Crystal & Space group & System & Theory & Remark & Ionisation energy [eV] \\
\hline
TiO(WO$_4$) & C2/c, no. 15 & (010) slab & ML-r2SCAN+rVV10 & - & 8.17 \\
(001)-oriented Si$_4$Te$_5$Se$_3$ surface & I-4c2, no. 120 & - & ML-DFT (r2SCAN) & - & 5.53 \\
(100)-oriented LiLaBe$_2$F$_8$ surface & P2$_1$, no. 4 & - & ML-DFT (r2SCAN) & - & 9.60 \\
(11-20)-oriented Be$_2$AlPSe$_2$ surface & P6$_3$mc, no. 186 & - & ML-DFT (r2SCAN) & - & 6.01 \\
(110)-oriented magnesium chromite surface & Fd-3m, no. 227 & - & ML-DFT (r2SCAN) & - & 4.63 \\
(10-10)-oriented LiMgTiF$_6$ surface & P312, no. 149 & - & ML-DFT (r2SCAN) & - & 3.81 \\
(001)-oriented Pb$_2$PuCl$_8$ surface & C2/m, no. 12 & - & ML-DFT (r2SCAN) & - & 7.36 \\
(010)-oriented Ni$_3$VO$_5$ surface & C2/m, no. 12 & - & ML-DFT (r2SCAN) & - & 4.50 \\
Li3GeBO5 & Pna21 & (010) surface & ML-DFT (r2SCAN) & - & 6.19 \\
(011)-oriented WSbO$_5$ surface & P2$_1$/c, no. 14 & - & ML-r2SCAN+rVV10 & - & 6.70 \\
(001)-oriented MgCdSe$_2$ surface & P-42m, no. 111 & - & ML-r2SCAN+rVV10 & - & 6.13 \\
MgGeO3 & C2/c & (110) surface & ML-DFT (r2SCAN) & - & 7.21 \\
UP2S6 & P212121 & (010) surface & ML-r2SCAN+rVV10 & - & 5.99 \\
(100)-oriented lithium tetraselenophosphate surface & P-43m, no. 215 & - & ML-r2SCAN+rVV10 & - & 5.47 \\
(100)-oriented disilicon carbide surface & P4$_2$/ncm, no. 138 & - & ML-DFT (r2SCAN) & - & 5.05 \\
(111)-oriented LuBiCl$_6$ surface & Amm2, no. 38 & - & ML-DFT (r2SCAN) & - & 7.84 \\
(010)-oriented BaAg$_2$SiO$_4$ surface & I222, no. 23 & - & ML-DFT (r2SCAN) & - & 5.19 \\
Ta2TlO6 & P42/mnm & (110) surface & ML-r2SCAN+U & - & 6.74 \\
Ge2TiO6 & P21/c & (13-1) surface & ML-DFT (r2SCAN) & - & 8.11 \\
(10-10)-oriented barium sulfite surface & P6$_3$/mmc, no. 194 & - & ML-r2SCAN+U & - & 5.00 \\
Li5PS4Br2 & Amm2 & (010) surface & ML-DFT (r2SCAN) & - & 6.48 \\
(010)-oriented LaNaSe$_2$ surface & P2$_1$/c, no. 14 & - & ML-r2SCAN+rVV10 & - & 5.02 \\
(10-11)-oriented CsK$_2$Ho(PO$_4$)$_2$ surface & P-3m1, no. 164 & - & ML-DFT (r2SCAN) & 4f levels left out & 4.96 \\
(001)-oriented SrHg$_2$SnS$_4$ surface & I-42m, no. 121 & - & ML-r2SCAN+rVV10 & - & 5.57 \\
Cu8LaGa7O16 & C2/m & (120) surface & ML-DFT (r2SCAN) & - & 4.61 \\
(101)-oriented LaDyO$_2$Cl$_2$ surface & P2$_1$/m, no. 11 & - & ML-DFT (r2SCAN) & 4f levels left out & 6.88 \\
(310)-oriented gallium sesquisulfide surface & I2$_1$3, no. 199 & - & ML-DFT (r2SCAN) & - & 6.37 \\
Mg4ZnTe5 & I-4 & (120) surface & ML-DFT (r2SCAN) & - & 5.95 \\
(110)-oriented Y$_3$La$_2$Al$_3$O$_{12}$ surface & Ia-3d, no. 230 & - & ML-DFT (r2SCAN) & - & 4.92 \\
(101)-oriented CaInAg$_2$As$_3$Se$_4$S$_4$ surface & I-42m, no. 121 & - & ML-DFT (r2SCAN) & - & 5.29 \\
(11-20)-oriented cerium tantalum nitride surface & R3c, no. 161 & - & ML-DFT (r2SCAN) & - & 5.41 \\
(0001)-oriented Li$_{17}$Zr$_2$MnGe$_4$N$_{14}$ surface & P-3m1, no. 164 & - & ML-DFT (r2SCAN) & - & 2.35 \\